# ML estimates (not simulated directly)

1. ScMg5Pt2 [Immm]: ML-r²SCAN reflectance (633 nm) 68.2 %